triclinic AgAuFeRe (space group #1) was studied in ML-r²SCAN, where its mean phonon frequency equals 137 cm-1.

Within ML-r²SCAN, cubic Bi₃GeLaNi₃ (space group #198) is found to have a mean phonon frequency of 121 cm-1.

rhombohedral KNaO₆Ta₂ (space group #160) was studied in ML-r²SCAN, where its mean phonon frequency equals 321 cm-1.

monoclinic Al₂AuCNaS₂ (space group #6) was studied in ML-r²SCAN, where its mean phonon frequency equals 294 cm-1.

tetragonal IrMn₃O₁₂Sr₄ (space group #83) was studied in ML-r²SCAN, where its mean phonon frequency equals 316 cm-1.

Within ML-r²SCAN, monoclinic Cu₄IO₆P (space group #12) is found to have a mean phonon frequency of 358 cm-1.

monoclinic Na₂O₃Zn₂ (space group #14) was studied in ML-r²SCAN, where its mean phonon frequency equals 271 cm-1.

trigonal H₆Li₂O₆Pd (space group #147) was studied in ML-r2SCAN+rVV10, where its mean phonon frequency equals 920 cm-1.